* Li₄HfO₃ (P4̄2c): ML-r²SCAN predicted electronic band gap 0.26 eV
* Na3NSeO3 (R3c), neutral O vacancy, O-rich: ML-r²SCAN E_f 1.85 eV
* Zn2GeSiP4 (I-4), O on P's site: ML-HSE (remark: further charges may be stable) trap level Et − Ev (+1/0) 0.88 eV
* Y3In2Cu4 (C2/m): ML-r²SCAN E_f -0.38 eV atom⁻¹
* ZrSn₂Se₄ (Pbam): ML-r2SCAN+rVV10 average LTC at room temperature excluding isotope scattering, from r2SCAN Boltzmann transport calculations 1.23 W/mK
* Ca₅Ag₂La (001) (I4/mcm): ML-r²SCAN WF 2.87 eV
* KNaLiPa2CuSe6 (Pc), neutral Se vacancy, Se-rich: ML-r2SCAN+rVV10 E_f 3.76 eV
* CuAlTe2 (I-42d), Ag on Cu's site, in the growth that favours it most: ML-r2SCAN+rVV10 with HSE06 band edges (remark: further charges may be stable) ΔHf (EF = E_VBM + Eg/2) 0.04 eV
* Sr₁₄NiAlO₁₆ (Pmmm): ML-r2SCAN+U effective mass of holes 9.3 mₑ
* Sr₂HfO₄ (I4/mmm), N_{O}: ML-HSE (remark: further charges may be stable) trap level Et − Ev (+1/0) 1.60 eV
* Sr-terminated cubic perovskite-type SrVO₃ (001) with a Sn (100) overlayer: ML-r2SCAN+rVV10 (remark: this method failed a lab check) interfacial work of separation 0.73 J/m²
* PtCu₃Ga₂ (131) (Cmc2₁): an ML model of the study of adsorption in HSE06+D4 (starting from r2SCAN's structures) energy of adsorption of CO from the D4-corrected HSE06 hybrid functional -1.45 eV
* C₄H₅NO₂S₂ (P2₁2₁2₁): ML-HSE electronic contribution to the dielectric constant 2.95
* GaSb₀.₃₁₂₅As₀.₆₈₇₅/ZnS₀.₃₁₂₅Se₀.₁₂₅Te₀.₅₆₂₅ heterojunction, pseudomorphic on InP(001): ML-HSE06 + SOC (remark: this method failed a lab check) conduction-band offset (second layer minus the first layer) 0.56 eV
* Tl₂(TeO₃)F₂ (Pnma): ML-r²SCAN average electron effective mass 0.92 mₑ
* Gd₅Ni₂Bi (I4/mcm): ML-r²SCAN ωp 2.04 eV